Values estimated by a neural network for possibly hypothetical materials.

Task: estimate the ML-DFT-r2SCAN result for CrPd2Au in P4/mmm, tetragonal.
Answer: modulus of elasticity in shear 57 GPa

Task: estimate the ML-DFT-r2SCAN result for Ti5Al2 in C2/m, monoclinic.
Answer: enthalpy of formation -0.27 eV/atom